Estimated by a model fitted to DFT

| Compound | Functional | Ideal work of separation (W_sep) [J/m2] |
|---|---|---|
| ZrO2 (001) (P4_2/nmc) deposited on Ba2OTe (001) (P4/nmm) | ML-estimated r²SCAN+rVV10 | 0.65 |